Surrogate-model predictions

| crystal | symmetry | system | method | remark | result |
|---|---|---|---|---|---|
| HfO2 | Pca21 | Li substituting for Hf and Si at a site normally held by Hf side by side | ML-HSE06 | shallow levels aren't counted | transition level above valence band (0/-1) 1.21 eV |
| α-Al2O3 | - | complex of an interstitial C atom and a single Al vacancy at nearest-neighbour separation | surrogate HSE06 | shallow levels aren't counted | -1/-2 thermodynamic level (from VBM) 4.45 eV |
| monoclinic ZrO2 | - | P at a Zr site paired with an extra, interstitial F atom | ML-estimated HSE06 | - | binding energy evaluated at mid-gap 0.86 eV |
| 4H-SiC | - | interstitial F next to interstitial Li | ML-estimated HSE06 | shallow levels aren't counted | +2/0 level, VBM-referenced 0.56 eV |